BaCdTm$_{2}$ [Imm2] / ML-HSEsol (remark: 4f moments left out) / net magnetic moment 0.001 μB per atom
Ag$_{24}$Dy$_{4}$FeNa$_{3}$O$_{32}$ [Im-3] / ML-r2SCAN+U (remark: 4f moments left out) / largest atomic moment 3.9 μB